Neural-network predictions for known or invented materials.

elemental bismuth (R-3m), isolated Co impurity
functional: ML-r2SCAN+rVV10
solution energy relative to the elemental solute: 2.28 eV

Th5In4Se (thorium indium selenide) (Ibam), (010) facet
functional: ML-r2SCAN+rVV10
work function: 3.72 eV

InGe3S (C2/c)
functional: ML-r2SCAN+rVV10
shear elastic modulus: 31.6 GPa

KSnSb (potassium tin antimonide) (Pnma), (100) facet
functional: ML-r²SCAN
specific surface energy: 0.17 J m-2

intermetallic Ti3Ta(210) slab (Fm-3m)
functional: ML-r2SCAN+rVV10
specific surface energy: 2.36 J m-2

Hg2AgPO4(110) slab (Pbam)
functional: ML-r²SCAN
IP: 6.33 eV

AgSrSbSe3 (P21/m)
functional: ML-r2SCAN+rVV10
shear elastic modulus: 21.0 GPa

TaSb3 (tantalum antimonide) (Pmmn)
functional: ML-HSE
estimated VBM–CBM gap: 0.00 eV